A fitted model's guesses

MoYB4(201) surface (Pbam) by ML-RPBE => DFT (RPBE) adsorption energy for H* -1.16 eV
BiCdSb(11-20) surface (P3m1) by an ML model of the study of adsorption in HSE06 (starting from r2SCAN's structures) => hydrogen adsorption energy calculated with the HSE06 hybrid functional 0.37 eV
MnNiAl2 (Cmmm), (010) surface by ML-RPBE => DFT (RPBE) adsorption energy for H* -0.11 eV
ordered NiGa0.5Al1.5(112) surface (P-4m2) by an ML model of the study of adsorption in HSE06 (starting from r2SCAN's structures) => hydrogen adsorption energy calculated with the HSE06 hybrid functional -0.58 eV
In2Se3(0001) surface (R-3m) by ML-RPBE => DFT (RPBE) adsorption energy for N* 2.56 eV
CuWO4 (P2/c), (110) surface by ML-r²SCAN => meta-GGA (r2SCAN) adsorption energy for *F 1.17 eV
AuPtMgY(110) surface (F-43m) by ML-RPBE => DFT (RPBE) adsorption energy for N* 0.05 eV
Pt2ZrMgC2(0001) surface (P63/mmc) by ML-RPBE => DFT (RPBE) adsorption energy for H* -0.29 eV
GaDyO3(11-20) surface (P63cm) by ML-RPBE => DFT (RPBE) adsorption energy for H* 0.68 eV
PtZrC (C2/m), (100) surface by ML-r²SCAN => meta-GGA (r2SCAN) adsorption energy for *H -0.71 eV
Au2Y5Sb(112) surface (I4/mcm) by ML-r²SCAN => meta-GGA (r2SCAN) adsorption energy for *Cl -3.49 eV
NbCrC2 (R-3m), (01-12) surface by an ML model of the study of adsorption in HSE06 (starting from r2SCAN's structures) => oxygen adsorption energy calculated with the HSE06 hybrid functional 0.06 eV
Mg3BaGeN4(100) surface (P-1) by an ML model of the study of adsorption in HSE06+D4 (starting from r2SCAN+rVV10's structures) => HSE06-D4 adsorption energy of CO -1.44 eV
ZnMg2OS2(110) surface (Cmc21) by ML-r²SCAN => adsorption energy of H2O calculated with the r²SCAN functional -1.04 eV
Ni5P3(102) surface (I4/mcm) by ML-RPBE => DFT (RPBE) adsorption energy for C* 2.98 eV
GaNi4Ge3(001) surface (Pmc21) by ML-r²SCAN => adsorption energy of NH3 calculated with the r²SCAN functional -0.82 eV
Zr3TiIn4Si6Te2 (Pm), (001) surface by ML-RPBE => adsorption energy of OH calculated with the RPBE functional 0.43 eV
La3Pd3Ga8 (Immm), (112) surface by ML-RPBE => DFT (RPBE) adsorption energy for N* -0.41 eV
Hf4C3S(10-11) surface (R-3m) by an ML model of the study of adsorption in HSE06 (starting from r2SCAN's structures) => fluorine adsorption energy calculated with the HSE06 hybrid functional -2.63 eV
ZrCaSe3(001) surface (Pnma) by ML-RPBE => adsorption energy of CH3 calculated with the RPBE functional 1.37 eV
Ti3Cu4Sn2 (P-62m), (30-32) surface by ML-RPBE => DFT (RPBE) adsorption energy for H* -0.76 eV
Zr14Ni2NO7 (R3m), (01-15) surface by ML-RPBE => DFT (RPBE) adsorption energy for H* -1.06 eV
CaInGa3Cu9 (F-43m), (110) surface by an ML model of the study of adsorption in HSE06+D4 (starting from r2SCAN's structures) => HSE06-D4 adsorption energy of CO -1.21 eV
Au5Ga7(131) surface (C2/m) by ML-r²SCAN => meta-GGA (r2SCAN) adsorption energy for *H 0.09 eV
SnTiOs2(111) surface (Fm-3m) by ML-r²SCAN => meta-GGA (r2SCAN) adsorption energy for *F -1.95 eV
NbTiZrN4(010) surface (Amm2) by ML-r²SCAN => meta-GGA (r2SCAN) adsorption energy for *O -0.21 eV
GaZn3Ir2Li2(111) surface (Pn-3m) by ML-r²SCAN => meta-GGA (r2SCAN) adsorption energy for *O -0.46 eV
Ti3N2(10-11) surface (R-3m) by ML-r²SCAN => adsorption energy of NH3 calculated with the r²SCAN functional -1.60 eV
AuAgSr2P2(11-22) surface (P-6m2) by ML-RPBE => DFT (RPBE) adsorption energy for H* -0.12 eV
Ba2Pt4As2Dy(114) surface (I-4m2) by ML-RPBE => adsorption energy of CO calculated with the RPBE functional -1.39 eV
Y5Rh2S2 (Cmce), (100) surface by ML-RPBE => DFT (RPBE) adsorption energy for H* -0.60 eV
AlZnMgLiS4(11-20) surface (R3m) by an ML model of the study of adsorption in HSE06+D4 (starting from r2SCAN's structures) => H adsorption energy (HSE06+D4) 1.13 eV